{"formula": "crystalline Nb3WC4 on amorphous ZrO2", "xc": "ML-r2SCAN", "remark": "a learned potential made the glass", "unrelaxed work of separation [J m⁻²]": 1.68}
{"formula": "largely disordered Al₃Ru in contact with a-Al₂O₃, interfacial oxygen 2 nm⁻²", "xc": "ML-r2SCAN", "remark": "a learned potential made the glass", "unrelaxed work of separation [J m⁻²]": 2.74}
{"formula": "PtCo in contact with a-HfO₂, interfacial oxygen 4.5 nm⁻²", "xc": "ML-r2SCAN", "remark": "a learned potential made the glass", "unrelaxed work of separation [J m⁻²]": 2.43}
{"formula": "PdTa in contact with a-ZrO₂", "xc": "ML-r2SCAN", "remark": "a learned potential made the glass", "unrelaxed work of separation [J m⁻²]": 2.61}